Pnma SrSnO3(001) on Pnma Bi2S3(100) was studied in ML-r2SCAN+rVV10 with HSE06 band edges, where its valence band lineup (SrSnO<sub>3</sub> measured from Bi<sub>2</sub>S<sub>3</sub>) equals -1.66 eV. CaGe<sub>3</sub>S<sub>4</sub> (I4<sub>1</sub>) was studied in ML-r2SCAN+rVV10, where its G-modulus equals 25.4 GPa. Sr<sub>6</sub>Sm<sub>9</sub>Ga<sub>16</sub>Ge<sub>12</sub>Ru<sub>6</sub> (C2/m) was studied in ML-r2SCAN (remark: 4f levels left out), where its predicted electronic band gap equals 0.00 eV. Fe vacancy hopping in Fe<sub>4</sub>Sn<sub>2</sub>B (I4/mcm) (path: the easiest) was studied in ML-r2SCAN on a learned potential's paths, where its migration energy barrier equals 1.17 eV.